ML estimates for known or invented materials (not simulated directly).

We ran ML-HSE06 + SOC on GaAs/Zn0.25Cd0.75Se on InP(001) (remark: this method failed a lab check) and found that its valence band offset (GaAs relative to Zn$_{0.25}$Cd$_{0.75}$Se) is 0.90 eV.
When an Al antisite on the P site in Be$_3$Al$_2$P$_4$ (space group C2/c) (defect formation energy minimized over growth conditions) is calculated with ML-r2SCAN with HSE06 band edges (remark: further charges may be stable), the formation energy ΔE$_f$ with the Fermi level at the center of the bandgap is 2.82 eV.